Machine-learning estimates, not calculations

With ML-predicted HSE, we obtain for Ti on Hf's site next to W on Hf's site in HfO2 (space group Pca21) a binding energy E$_{b}$ (n-type limit, E$_{F}$ = E$_{c}$, positive = bound) of -1.3 eV.